Estimates, from a fitted model

# ML-estimated forbidden gap [eV]; ML-estimated formation enthalpy [eV/atom]; ML-estimated highest phonon frequency [cm⁻¹]
Lu0.86Er0.14VO4: 3.71 -3.14 900
HoTe2BrO5: 3.66 -1.93 720
Rb4CaCl6: 7.52 -2.42 220
BaAgSc0.25La0.75Te3 (space group P2_1/m): 1.36 -1.43 170
Cs2ZnPb3S8: 1.87 -0.65 410
Zr1.81Nb0.05CuS4: 1.10 -1.48 380
Sr2MnTaO6 (space group P2_1/c): 1.66 -3.06 820
Mg0.6Mn0.4GeN2: 2.93 -0.63 810